Estimates, from a fitted model

ML-estimated lattice constant [Å]
CaCr2Ga2 (I4/mmm), 4.354
LaAg3 (Pm-3m, cubic), 4.802
Nb5.15Ni7.85 (R-3m), 3.951
Ca3.7Tm0.3Bi3 (I-43d, cubic), 10.23
Sm3FeN (Pm-3m, cubic), 5.960
NaCs2BN2 (I4/mmm), 4.946
Tb0.98Gd0.02SiAu (P-6m2, hexagonal), 4.281
SiTa2 (I4/mcm), 6.100
Hf2O7Sm2 (Fd-3m), 10.51
SrMgSbF (P4/nmm), 4.457
LaMgAs (P-62m), 5.822
KCuZr2 (P42/mmc), 4.895
CeRh2Ge2 (I4/mmm, tetragonal), 4.175
Hf0.52Zr0.48Zn2 (Fd-3m, cubic), 7.74
TmCuCo4 (P6/mmm, hexagonal), 5.387
CaTiFe2O5 (P4/mmm), 4.166